Surrogate-model predictions

PdTe(10-10)/Re(10-10); ML-estimated r2SCAN+rVV10; work of separation: 2.8 J m-2
MgF2(101)/trigonal GeO2(01-11); ML-estimated r2SCAN+rVV10; work of separation: 0.96 J m-2
Zr2Se(010)/BiI3(0001); ML-estimated r2SCAN+rVV10 (remark: this method failed a lab check: work of separation); work of separation: 1.33 J m-2
NdTe(100)/Mo5Si3(110); ML-estimated r2SCAN+rVV10; work of separation: 1.93 J m-2
R-3m Sr2NBr(10-14) on P63/m Si3N4(10-10); ML-estimated r2SCAN+rVV10; work of separation: 1.86 J m-2
LaCuOSe(102)/cubic CuI(110); ML-estimated r2SCAN+rVV10; work of separation: 0.57 J m-2
Zr(10-11)/Sc3InN(110); ML-estimated r2SCAN+rVV10; work of separation: 2.61 J m-2
Im-3m Ir3Ge7(110) on P4/mmm Sr2Nb5O9(001); ML-estimated r2SCAN+rVV10; work of separation: 1.39 J m-2